Rough figures, taken from calculations and perturbed at random

crystal; symmetry; system; functional; remark; result
Si-I; -; Pt_Si substitutional defect directly beside substitutional S on the Si site; approximate HSE06; -; binding energy with pair and constituents neutral 1.54 eV
4H-SiC; P63mc; P_C-P_Si pair; approximate HSE06; -; pair binding energy at total charge 0 1.41 eV
HfZrO4; Pc; single N atom replacing O adjacent to a single Y atom replacing Hf, an ordered alloy; approximate HSE06; "the host may rearrange around N_O–Y_Hf(+6); N_O–Y_Hf(+6) may not be converged; the host may rearrange around N_O(+5); N_O(+5) may not be converged; the host may rearrange around Y_Hf(+1)"; binding energy (positive if they attract) (N_O(+5) + Y_Hf(+1) → N_O–Y_Hf(+6)) 1.75 eV
α-Al2O3; R-3c; substitutional C on the O sublattice paired with a F atom occupying an O site; approximate HSE06; C_O–F_O(-1) has rearranged away from the named sites; ε(0/-1) above the valence band maximum 5.39 eV